Surrogate-model predictions for possibly hypothetical materials (not first-principles results)

orthorhombic Ge₂Ni₃ (space group Cmce, No. 64), (010) facet by ML-DFT (r2SCAN) => electron work function 4.80 eV
rhombohedral LiScBi₂ (space group R3̄m, No. 166), (0001) facet by ML-r2SCAN+rVV10 => electron work function 3.51 eV